Q: What does ML-DD-RSH-CAM give for O on P's site in CdSbP [C2] (remark: further charges may be stable)?
A: The E(+/0) - E$_{VBM}$ is 0.65 eV.